ML estimates for real and hypothetical materials:

At the ML-r2SCAN+rVV10 level, amorphous Bi₂O₃-doped ZrO₂ (19.8 mol% Bi₂O₃) (remark: a learned potential made the glass) shows a dens. of 6.60 g/cm³.
At the ML model of a dielectric-dependent hybrid + spin-orbit coupling level, Sr0.5Pb0.5HfO3/BaHf0.75Ge0.25O3 on SmScO3(001) (remark: this method failed a lab check) shows a conduction-band offset (BaHf₀.₇₅Ge₀.₂₅O₃ minus Sr₀.₅Pb₀.₅HfO₃) of 0.73 eV.
At the ML-r2SCAN level, ZrSr₂ in Cmmm, orthorhombic shows a bulk modulus K of 19.0 GPa.
According to ML-r2SCAN+rVV10 on a learned potential's paths, Zn vacancy (V_{Zn}) diffusion in ZnTe in F4̄3m, cubic (path: the easiest) has an activation energy for migration of 1.24 eV.
According to ML-r2SCAN+rVV10 with HSE06 band edges, P41212 SiO2(100) on R-3m RbSmSe2(0001) (remark: 4f levels left out) has a valence-band offset (SiO₂ minus RbSmSe₂) of -4.04 eV.
At the ML-r2SCAN level, La₃Sn₇ on In₂AsP(110) shows a specific interface energy γ_i of -0.01 J/m^2.
At the ML-r2SCAN, quasi-harmonic to first order level, P3N5 in Pna21 shows an average linear CTE at 300 K (r2SCAN) of 2.8 ×10⁻⁶ K⁻¹.
According to an ML model of a learned potential, amorphous La₀.₄₆Si₀.₄₃Al₀.₁₁O₁.₂₃N₀.₃₃ has a dens. of 4.67 g/cm³.
At the ML-r2SCAN+rVV10 level, amorphous S₃₂Te₂₆Sb₂₂Se₂₀ (remark: a learned potential made the glass) shows a dens. of 4.71 g/cm³.
At the ML-r2SCAN+rVV10 level, the (120) surface of BiHS3 in P21 shows a specific surface energy of 0.29 J/m^2.
According to ML-r2SCAN+rVV10, amorphous Ta₂O₅-GeO₂-Al₂O₃ (43 mol% Ta₂O₅ and 13.3 mol% Al₂O₃, balance GeO₂) (remark: a learned potential made the glass) has a formation energy relative to the pure elements of -2.70 eV per atom.
At the ML-r2SCAN+rVV10 level, I4/mmm In(001)/P3̄m1 ZrTe₂(0001), fit 2 (remark: this method failed a lab check) shows a work of separation of 0.50 J/m^2.